| Formula | Symmetry | Method | Electronic polarisability [Å³ per formula unit] |
|---|---|---|---|
| K3Ag8F25 | P-1, triclinic | ML-r2SCAN and HSE06 | 53.4 |